Predictions of a model fitted to DFT for known or invented materials:

When YMg5Nb2 [Immm, No. 71] is calculated with ML-r2SCAN meta-GGA, the luminous transmittance T_lum for a 10 nm thin film is 22.5 %.